Surrogate-model predictions for known or invented materials (not calculations)

formula  space group  functional  interband ε2 (1.5 eV)
orthorhombic LaAl2In7Pd13Pt5  No. 44  ML-r2SCAN  25
orthorhombic LaRuSi  No. 62  ML-r2SCAN  20
orthorhombic Sr2HfPd2  No. 43  ML-r2SCAN  20
tetragonal SrTiNb2Al4Pd3  No. 119  ML-r2SCAN  26
Ca3La2MgIn3  P4/nmm  ML-r2SCAN  24
hexagonal Mn4Nb3S12O2  No. 189  ML-r²SCAN+rVV10  4.9
hexagonal AgAu5Zn3  No. 193  ML-r2SCAN  11
tetragonal Y3ScPd2InAu2  No. 139  ML-r2SCAN  19
tetragonal Y5Hf2Se  No. 140  ML-r2SCAN  23
cubic Ta2Zn6Ge  No. 225  ML-r2SCAN  22
orthorhombic Zr3SnC  No. 63  ML-r2SCAN  17
hexagonal Zr3Cu3Zn2  No. 193  ML-r2SCAN  29